| compound | space group | system | method | remark | result |
|---|---|---|---|---|---|
| AgIn3P2Se2 | P-4m2 | Ni on In's site, in the growth that favours it most | ML-r2SCAN+rVV10 with HSE06 band edges | further charges may be stable | ΔHf (EF = E_VBM + Eg/2) 1.94 eV |
| BiMg2AlO6 | R3 | - | ML-HSE06 hybrid DFT | - | high-frequency dielectric constant ε∞ 3.96 |
| Rb2MgI2At2 | P21/c | - | ML-r2SCAN+rVV10 | - | bulk modulus B 11.5 GPa |
| TaO2F (tantalum dioxyfluoride) | Cc | (110) surface | ML-r2SCAN meta-GGA | - | specific surface energy 0.87 J/m^2 |